# Learned estimates of DFT results for real and hypothetical materials

1. Bi3Ir2Rh3Ru (space group P-4m2): ML-r²SCAN imaginary dielectric function ε2 (interband only) at 0.75 eV 55
2. SmSr3Zn (space group Immm): ML-r²SCAN imaginary dielectric function ε2 (interband only) at 0.75 eV 41.2
3. AsMgZn (space group P4/nmm): ML-r²SCAN imaginary dielectric function ε2 (interband only) at 0.75 eV 2.02
4. AlHf2Pd3Zn4 (space group Pmmm): ML-r²SCAN imaginary dielectric function ε2 (interband only) at 0.75 eV 52
5. Se5Cr4Ru (space group P4/mmm): ML-r²SCAN imaginary dielectric function ε2 (interband only) at 0.75 eV 14.6
6. In11PdTi3 (space group R3m): ML-r²SCAN imaginary dielectric function ε2 (interband only) at 0.75 eV 59
7. NbNi2Pt3 (space group P21/m): ML-r²SCAN imaginary dielectric function ε2 (interband only) at 0.75 eV 60
8. Ge2Pd2Th (space group P4/nmm): ML-r²SCAN imaginary dielectric function ε2 (interband only) at 0.75 eV 36.6